Surrogate-model predictions

Within ML-estimated r2SCAN, vacancy-mediated Nb diffusion on the Si sublattice in 3C-SiC (F-43m) (neutral) is found to have a migration barrier of 5 eV.